Estimated by a model fitted to DFT

Within ML-predicted r2SCAN+rVV10, orthorhombic Mo2C (010) deposited on AlB2-type ThNi2 (0001) is found to have an ideal work of separation of 4.68 J m⁻².